Calculated results with some random noise added

| Formula | Space group | Case | Method | Binding energy for all-neutral constituents [eV] |
|---|---|---|---|---|
| monoclinic HfO2 | P21/c | nearest-neighbour configuration of one Nb atom in place of a host Hf atom and substitutional Zr on the Hf site | approximate HSE06 | 0.29 |